Estimates, from a fitted model

Columns: ML-estimated bulk modulus [GPa]; ML-estimated volume per atom [Å³]
Mn3Bi2 40 22.1
I4/mcm Sb2Sr 33 31.4
LaMg0.24Ga0.76O3 160 12.04
GeLaPd 100 22.4
N2SSe2Y4 74 21.8
Sr2CoGa7.2Al0.8 65 19.74
Al4La3O12Y 190 10.86
SnSeO 55 19.55
Cl9GaK2Sn 12 29.1
R-3 GaH6Li3 24 9.40
V0.05Cr1.16Te2 41 24.4
SrGd2PdO5 140 13.67
AgCePd 77 21.7
Sr2CrTiO6 170 11.62
Mn2O8Si3 150 10.39
LiSnAs 37 22.4